| formula | symmetry | system | functional | remark | result |
|---|---|---|---|---|---|
| Ce₂Ti₉InGa₅SnIr₄ | P1 | - | ML-DFT (r2SCAN) | - | width of the hyperbolic frequency range 0.000 eV |
| TbCrO3 | Pnma | (100) surface | ML-r2SCAN+U | 4f levels left out | estimated surface bandgap Eg 2.14 eV |
| Ho₂TeO₆ | P4₂/mnm | - | ML-r2SCAN+U | - | mass per unit volume 7.62 g cm⁻³ |
| Li2SrP4O12 | P4/nbm | - | ML-DFT (r2SCAN) | - | electron polaron binding energy 186 meV |
| BaAu2F8 | I422 | - | ML-r2SCAN shifted to the HSE06 gap | - | birefringence Δn at long wavelengths 0.094 |
| Sc2MoRh5B2 | P4/mbm | - | ML-DFT (r2SCAN) | - | minimum unscreened plasma frequency 1.92 eV |
| Y2Ni3RhAs4 | P-4m2 | - | ML-DFT (r2SCAN) | - | magnetization 0.056 T |
| Ba2CoNbO6 | Fm-3m | - | ML-hybrid DFT (HSE06) | - | mass per unit volume 6.93 g cm⁻³ |
| MgSrFeF₆ | P3̄1c | - | ML-r2SCAN+U | - | phonon free energy at 200 K 32.3 meV atom⁻¹ |
| YSe₂Sn | P4/mmm | - | ML-DFT (r2SCAN) | - | spectral reflectance R(λ) at 650 nm 33.1 % |
| NiSnO₃ | I4₁/acd | - | ML-DFT (r2SCAN) | - | average volume per atom 11.4 A^3/atom |
| Sr₂GeSe₄ | P2₁/m | - | ML-r2SCAN+rVV10 | - | K/μ 2.28 |
| BaPdTl | P-62m | - | ML-DFT (r2SCAN) | - | interconnect figure of merit ρλ 21.8 ×10⁻¹⁶ Ω m² |
| BaAg₄As₂ | R3̄m | - | ML-DFT (r2SCAN) | - | spectral reflectance R(λ) at 650 nm 47.3 % |
| SbTi₄Ni₂ | Cmmm | - | ML-DFT (r2SCAN) | - | optical dielectric constant (real part, 633 nm) 1.7 |
| CuSc3SnAs4Se | P1 | - | ML-r2SCANh | - | magnetization M 0.000 μB/atom |
| DyZnPO | R3̄m | - | ML-DFT (r2SCAN) | - | position of the strongest infrared absorption band 330 cm⁻¹ |
| Mn₂Fe₃Pb | I4₁/amd | - | ML-DFT (r2SCAN) | - | Fermi-level spin polarization -38 % |
| Li₄Ca₂Al₁₆Ru₃Pt₃ | Immm | - | ML-DFT (r2SCAN) | - | ΘD 444 K |
| Pb(001) on VSi2(0001) (C40 structure) | - | - | ML-r2SCAN+rVV10 | this method failed a lab check | Wad (capped at 2γ_metal) 0.94 J m⁻² |
| Sc₅Si₃ | P6₃/mcm | - | ML-DFT (r2SCAN) | - | atomization energy per atom 5.08 eV/atom |
| Na4V2S6 | C2/m | at 300 K | ML-DFT (r2SCAN) | - | percentage of κ_lat carried by phonon coherences 17.2 |
| Ca₂ZnCu₂Ag₂Sn₃ | P4̄m2 | - | ML-DFT (r2SCAN) | - | elastic modulus c66 18.3 GPa |
| RhZnSn | P4/nmm | - | ML-DFT (r2SCAN) | - | atomization energy per atom 3.72 eV/atom |